| compound | symmetry | system | theory | remark | result |
|---|---|---|---|---|---|
| orthorhombic Mn2SnCa intermetallic | Pnma, No. 62 | - | ML-DFT (r2SCAN) | - | size of the spin polarisation at Fermi level 0.5 % |
| monoclinic PtCrCo4 intermetallic | P21, No. 4 | - | ML-DFT (r2SCAN) | - | interband ε2 (1.25 eV) 44.8 |
| trigonal lithium americium antimonide (Li3AmSb2) | P-3m1, No. 164 | - | ML-DFT (r2SCAN) | - | predicted band gap with spin-orbit coupling 0.00 eV |
| platinum(111) coating on titanium monosilicide (210) | - | - | ML-r2SCAN+rVV10 | this method failed a lab check | contact angle 1 degrees |
| monoclinic BaY2Ge3Te10 | P21/m, No. 11 | at 300 K | ML-DFT (r2SCAN) | - | tunnelling percent of conductivity 29.9 |
| cubic ordered TlBr0.25Cl0.75 | Im-3m, No. 229 | - | ML-r2SCAN+rVV10 | - | cohesive energy with spin-orbit coupling 2.55 eV/atom |
| Mg3BiAsPN | Cm | - | ML-DFT (r2SCAN) | - | vibrational free energy (50 K) 44.0 meV/atom |
| Rb2NaAsBr6 | I4/m | - | ML-r2SCAN+rVV10 shifted to the HSE06 gap | - | birefringence at 589 nm 0.0161 |
| monoclinic zinc zirconium hafnium nitride (Zn3ZrHf2N6) | C2/m, No. 12 | - | ML-r2SCAN + spin-orbit coupling | - | valence spin splitting 0.00 meV |
| cubic RbGeBr3 | Pm-3m, No. 221 | - | ML-r2SCAN+rVV10 | - | cohesive energy 3.03 eV/atom |
| Fm-3m lithium fluoride (100) on top of F-43m indium antimonide (110) | - | - | ML-r2SCAN+rVV10 | - | interface dipole -0.46 eV |
| triclinic C32H16Cl2Ge8Pb | P-1, No. 2 | - | ML-r2SCAN+rVV10 | - | electron density of states mass 2.7 m_e |
| Ca6Mg5Sn | Cmmm | - | ML-DFT (r2SCAN) | - | cohesive energy 2.19 eV/atom |
| a-Co-Cr-Al (29 at.% Cr and 15 at.% Al, balance Co) | - | - | ML-DFT (r2SCAN) | a learned potential made the glass | mean bond length 2.594 Å |
| FeP2Se6 | C2 | - | ML-r2SCAN+rVV10 | - | gap slope with pressure -58 meV/GPa |
| LaNi9In2 | P4mm | - | ML-DFT (r2SCAN) | - | colour CIELAB (L*) 82.5 |